Estimates, from a fitted model

# ML-estimated bulk modulus [GPa]
Mn1.74In1.26O4 (manganese indium oxide) = 171
intermetallic Nb0.97Ta0.03 = 172
La8S3O9 = 104
ScInO3 (scandium indium oxide) (space group No. 62) = 182
La3Sn2BiTe2O8 = 84
LiZnF3 (lithium zinc fluoride) = 79
Cr2La2BSbAs6 = 87
HNa4N = 25.6
Ca2InF7 = 73
NZr2 = 164
CaO3Pr = 117
Ba0.3Ca0.12Mn2.43Al1.98Fe0.47Si2.7O12 = 167
BaNi9P4 (barium nickel phosphide) = 134
magnesium tellurite (MgTeO3) (space group No. 61) = 58
Sc(HS)3 = 19.7
TeP2O7 = 39.6
K2Sr2Hf3O9 (potassium strontium hafnium oxide) = 121
Fe5H6O18S3 = 61
Tl1.87Cd0.13Mn2O7 (thallium cadmium manganese oxide) = 202
AlS (space group P21/c) = 29.7
TlBr3 = 12.7
Mg2Ni3Au0.2P0.8 (magnesium nickel gold phosphide) = 128
YGa1.25Al0.75 = 74
PbS1.35O0.65 = 48.3